Estimates from a network trained on simulations for materials that may not exist

Q: What does an ML model of a learned potential give for amorphous 55.7SrO-35.1MgO-6.2GeO2-3.1Ta2O5 (mol%)?
A: The mass density is 4.29 g/cm3.

Q: What does ML-DFT-r2SCAN give for the point defect V_Ca× in Ca2Sb2Te5 [P-3m1] (Ca-rich)?
A: The ΔEf is 4.47 eV.

Task: estimate the ML-DFT-r2SCAN result for Mn4PtSnC2 [P-6m2].
Answer: estimated bandgap 0.00 eV

Task: estimate the ML-DFT-r2SCAN result for dilute-limit Pd incorporation in Al.
Answer: dissolution energy from the elemental solute -1.48 eV

Task: estimate the ML-DFT-r2SCAN result for a WSn gate electrode on a-SiO2 (remark: a learned potential made the glass; this method failed a lab check).
Answer: WF_eff 4.35 eV

Task: estimate the ML-r²SCAN+rVV10 with HSE06 band edges result for the LaZn5(10-10)/SrCuAs(10-10) contact (remark: this method failed a lab check).
Answer: electron barrier height 0.61 eV

Q: What does ML-DFT-r2SCAN give for Na2BeSe2 [Ibam]?
A: The ΔEf is -1.15 eV atom⁻¹.

Task: estimate the ML-DFT-r2SCAN result for amorphous 53.2Nb2O5-38.7TiO2-8.1Ta2O5 (mol%) (remark: a learned potential made the glass).
Answer: static dielectric constant 25.3

Q: What does ML-r²SCAN+rVV10 give for Ag2TeBr6 [R-3]?
A: The ΔEf is -0.41 eV atom⁻¹.

Q: What does ML-r²SCAN+rVV10 with HSE06 band edges give for the Re(0001)/rhombohedral InSe(0001) contact (remark: this method failed a lab check)?
A: The electron barrier height is 0.08 eV.

Q: What does ML-r²SCAN+rVV10 give for SrMoO4(001) grown on KAs(001) (remark: this method failed a lab check)?
A: The work of separation is 0.35 J/m2.

Task: estimate the ML-DFT-r2SCAN result for TiTa2VC2 [P3m1].
Answer: bulk resistivity at room temperature 26.4 μΩ cm

Q: What does ML-r²SCAN with HSE06's shift give for amorphous Si0.81B0.19O1.033N0.581 (remark: a learned potential made the glass; this method failed a lab check)?
A: The estimated E_Tauc is 5.34 eV.

Q: What does ML-r²SCAN+rVV10 give for amorphous Zr55Al42B3 oxynitride with 70% N (remark: a learned potential made the glass)?
A: The Young's modulus (Y) is 162 GPa.

Task: estimate the ML-DFT-r2SCAN result for La5Al2P5Rh3F5 [P3m1].
Answer: ΔEf -2.35 eV atom⁻¹

Task: estimate the ML-DFT-r2SCAN result for a WIr3/c-BN(001) Schottky junction.
Answer: energy per unit interface area 4.73 J/m2

Q: What does ML-r²SCAN+rVV10 give for WSi2(110) grown on LaPd3(111) (remark: this method failed a lab check)?
A: The work of separation is 3.14 J/m2.

Task: estimate the ML-DFT-r2SCAN result for a BaRa2AlO4Cl(112) slab [I4/mcm] (from the bulk band edges).
Answer: ionisation energy 3.26 eV

Task: estimate the ML-r²SCAN with HSE06 band edges result for a HfRh3/InAlP2(001) Schottky junction (remark: this method failed a lab check).
Answer: electron barrier height 1.05 eV

Q: What does ML-DFT-HSE06 give for Tl2In2SnSe6 [Cmc21]?
A: The estimated bandgap is 1.40 eV.

Q: What does ML-DFT-r2SCAN give for the (1-20) surface of CsSb3Cr2Tc2Cl10F2 [P1]?
A: The surface formation energy is 0.06 J/m2.

Q: What does ML-HSE06 + SOC give for the interface of GaN with CdxZn1−xO (x = 0.25), coherently strained to (10−10)-oriented ZnO (remark: this method failed a lab check)?
A: The conduction-band offset (Cd0.25Zn0.75O minus GaN) is -0.79 eV.

Q: What does an ML model of the study of adsorption in HSE06+D4 (starting from r²SCAN's structures) give for a BaInScTe4(111) slab [P2/m]?
A: The E_ads of CO (HSE06+D4) is -0.59 eV.

Task: estimate the ML-r²SCAN+rVV10 result for Ag(100) grown on BeTe(100) (remark: this method failed a lab check).
Answer: work of separation 1.05 J/m2